Surrogate-model predictions

Within estimated HSE06, a complex of Ag on the Zr site and Ge on the Zr site in monoclinic ZrO2 [P21/c] is found to have a fixed-charge binding energy (q = +1) of 0.62 eV. Substitutional F on the O site directly beside an extra Cu atom between lattice sites in HfZrO4 [Pc] (an ordered alloy) was studied in ML-HSE06, where its binding energy (positive if they attract) (F_O(0) + Cu_i(-1) → F_O–Cu_i(-1)) equals 0.59 eV. The B_W-Nb_W complex in bulk 2H-WSe2 was studied in ML-estimated HSE06, where its binding energy (positive if they attract) (B_W(-2) + Nb_W(-1) → B_W–Nb_W(-3)) equals -0.79 eV. A complex of H at an interstitial site and Cd substituting for Ge at nearest-neighbour separation in alpha-Ge was studied in ML-HSE06, where its complex binding energy with E_F at the valence band's top equals 1.1 eV. Within ML-estimated HSE06, Mg on Si's site next to S on Si's site in 3C-SiC is found to have a binding energy (positive if they attract) (Fermi level at mid-gap) of 2.12 eV. Within surrogate HSE06, an empty As lattice site adjacent to an interstitial Na atom in cubic BAs is found to have a binding energy (positive if they attract) (v_As(0) + Na_i(+1) → v_As–Na_i(+1)) of 1.18 eV. Lu on Ga's site next to interstitial Li in hexagonal GaN was studied in ML-estimated HSE06, where its neutral binding energy equals 0.1 eV. Substitutional Au on the Si site directly beside an interstitial Cu atom in diamond cubic Si [Fd-3m] was studied in ML-estimated HSE06, where its binding energy (positive if they attract) (Au_Si(-1) + Cu_i(0) → Au_Si–Cu_i(-1)) equals 1.16 eV. An extra, interstitial nitrogen atom beside germanium at a strontium site in tetragonal SrTiO3 was studied in estimated HSE06, where its binding energy (positive if they attract) (Ge_Sr(+2) + N_i(0) → Ge_Sr–N_i(+2)) equals 0.78 eV. Within ML-HSE06, Br on O's site next to Si on O's site in hexagonal La2O3 [P-3m1] is found to have a pair binding energy (Br_O(+1) + Si_O(-1) → Br_O–Si_O(0)) of 0.65 eV. The S-on-O substitution with the F_i defect as its nearest neighbour in polar orthorhombic HfO2 was studied in ML-predicted HSE06, where its charge-conserving binding energy for S_O(+4) + F_i(+1) → S_O–F_i(+5) equals 2.63 eV. Within estimated HSE06, the Mo_In-P_O pair in bixbyite In2O3 is found to have a stabilization energy of the pair in Mo_In(+2) + P_O(0) → Mo_In–P_O(+2) of 1.76 eV. The Ga_Al-N_O pair in alpha-Al2O3 was studied in ML-HSE06, where its association energy for Ga_Al(-2) + N_O(-1) → Ga_Al–N_O(-3) equals -0.87 eV. Within ML-HSE06, a nearest-neighbor pair of a Cl_i interstitial and Mg on the Ga site in zinc-blende GaAs is found to have a E_B (neutral) of 1.5 eV. A complex of B in place of one Ge atom and an extra, interstitial H atom in alpha-quartz GeO2 was studied in ML-predicted HSE06, where its binding energy for B_Ge(-1) + H_i(+1) → B_Ge–H_i(0) equals 1.65 eV. Within ML-HSE06, a single Mn atom replacing Al immediately neighbouring Fe substituting for Al in wurtzite AlN is found to have a Fermi-level-dependent binding energy at mid-gap of 0.29 eV.